InAs/GaP1−xSbx (x = 0.9375) interface (substrate: InP(001))
functional: ML-HSE06 with spin–orbit coupling
remark: this method failed a lab check
band offset VBM(InAs) − VBM(GaP0.0625Sb0.9375): -0.62 eV

RhSbS [P2_13]
functional: ML-r2SCAN+rVV10
remark: without LO-TO splitting
highest Γ-point phonon frequency: 347 cm^-1